Neural-network predictions for known or invented materials:

We ran ML-r2SCAN meta-GGA on Se in Cu at 850 K and found that its Gibbs free energy of grain boundary segregation is -0.8 eV.
We ran ML-r2SCAN meta-GGA on Ca in Mo at 450 K and found that its Gibbs free energy of grain boundary segregation is -1.5 eV.
We ran ML-r2SCAN meta-GGA on molybdenum containing dissolved indium at 700 kelvin and found that its Gibbs free energy of grain boundary segregation is -0.9 eV.
When ruthenium containing dissolved carbon at 700 kelvin is calculated with ML-r2SCAN meta-GGA, the Gibbs free energy of grain boundary segregation is -1.1 eV.
When cobalt containing dissolved chlorine at 550 kelvin is calculated with ML-r2SCAN meta-GGA, the Gibbs free energy of grain boundary segregation is -1.3 eV.
We ran ML-r2SCAN meta-GGA on copper containing dissolved phosphorus at 650 kelvin and found that its Gibbs free energy of grain boundary segregation is -0.9 eV.
We ran ML-r2SCAN meta-GGA on N in Cu at 450 K and found that its Gibbs free energy of grain boundary segregation is -0.7 eV.
When tungsten containing dissolved thallium at 500 kelvin is calculated with ML-r2SCAN meta-GGA, the Gibbs free energy of grain boundary segregation is -1.9 eV.
When copper containing dissolved manganese at 500 kelvin is calculated with ML-r2SCAN meta-GGA, the Gibbs free energy of grain boundary segregation is -0.2 eV.
We ran ML-r2SCAN meta-GGA on molybdenum containing dissolved nitrogen at 600 kelvin and found that its Gibbs free energy of grain boundary segregation is -2.1 eV.
We ran ML-r2SCAN meta-GGA on Hf in Ni at 600 K and found that its Gibbs free energy of grain boundary segregation is -0.9 eV.
We ran ML-r2SCAN meta-GGA on In in Ta at 700 K and found that its Gibbs free energy of grain boundary segregation is -0.4 eV.
We ran ML-r2SCAN meta-GGA on aluminum containing dissolved lanthanum at 550 kelvin and found that its Gibbs free energy of grain boundary segregation is -1.8 eV.
We ran ML-r2SCAN meta-GGA on molybdenum containing dissolved phosphorus at 550 kelvin and found that its Gibbs free energy of grain boundary segregation is -1.8 eV.
We ran ML-r2SCAN meta-GGA on iridium containing dissolved nitrogen at 850 kelvin and found that its Gibbs free energy of grain boundary segregation is -1.1 eV.
We ran ML-r2SCAN meta-GGA on Mn in Ir at 750 K and found that its Gibbs free energy of grain boundary segregation is -0.1 eV.